Surrogate-model predictions

{"formula": "SiC", "sg": "F-43m", "case": "vacancy-mediated ruthenium diffusion, 3C, on Si's site, paired with a vacancy of Si, charge +4", "xc": "ML-predicted r2SCAN", "rate-limiting migration barrier [eV]": 5.75}
{"formula": "ZrN", "case": "Mn(N) diffusing via V(N), rock-salt", "xc": "ML-r2SCAN", "diffusion barrier [eV]": 3.8}
{"formula": "silicon", "case": "N on the Si site paired with a Si vacancy in charge state -2", "xc": "ML-HSE06", "migration barrier [eV]": 2.4}
{"formula": "BAs", "case": "interstitial N atoms with charge 0, zinc-blende", "xc": "estimated r2SCAN", "migration barrier [eV]": 1.52}
{"formula": "GaP", "case": "diffusing Ge interstitials with charge +2, zinc-blende", "xc": "estimated r2SCAN", "rate-limiting migration barrier [eV]": 1.27}
{"formula": "fcc Ir", "case": "interstitial F", "xc": "ML-predicted r2SCAN", "energy barrier for diffusion (excluding formation) [eV]": 1.48}
{"formula": "HfO2", "case": "interstitial Ru atom with charge +2, polar orthorhombic", "xc": "surrogate r2SCAN", "energy barrier for diffusion (excluding formation) [eV]": 3.15}
{"formula": "monoclinic ZrO₂", "case": "vanadium diffusing interstitially, q=+1", "xc": "surrogate r²SCAN", "migration barrier [eV]": 2.53}